Estimates, from a fitted model

# ML-estimated Vickers hardness H_V [GPa]; ML-estimated bulk modulus [gigapascals]; ML-estimated Debye temperature [kelvin]; ML-estimated thermal conductivity [W/(m K)]; ML-estimated shear modulus [GPa]
AgBiPdS3 (P212121) 1.32, 49, 182, 0.57, 16.4
Ca0.931Mg2.061Al0.002Ga0.006 2.03, 32, 361, 46.9, 20.8
TiNbSn 4.79, 130, 289, 7.1, 53
Tm2IrPd5Ga (Fm-3m) 4.61, 150, 242, 15.1, 52
NbAlCrCo 10.1, 190, 473, 13.8, 96
VCr3MoC4 14.6, 260, 670, 10.4, 142
VFe2B4 17.6, 260, 838, 29.1, 168
Lu2Se3 2.87, 55, 216, 3.08, 28.7
TaCrSi2O8 15.4, 150, 604, 4.37, 94
CrNiMn 3.57, 130, 415, 15.1, 72
TlNb2C 3.77, 170, 342, 24.2, 84
CGdW3 9.3, 220, 319, 18.4, 105
TaNbAuMoW 6.2, 240, 271, 20.6, 90
Ho2FeSe4 2.72, 63, 222, 1.58, 25.4
Pt0.99Rh0.01In0.85Sb0.12Bi0.035 5.2, 140, 219, 17.1, 46.6
Nb4Ni2Se 8.0, 180, 326, 5.6, 72
Ho3SiSn 5.1, 75, 282, 13.3, 55
NiIn4 2.23, 63, 209, 30.9, 27.3
Y2CdSi2 6.1, 80, 383, 16.6, 60
CoTe4Au 2.19, 51, 200, 1.31, 27.0
AlCrRu 5.6, 190, 507, 25.5, 106
SrCeCuS3 2.57, 58, 283, 1.22, 30.3
In2SnS4F2 1.96, 35, 231, 1.49, 19.6
HfCu5Pb2 2.92, 100, 215, 19.9, 34.9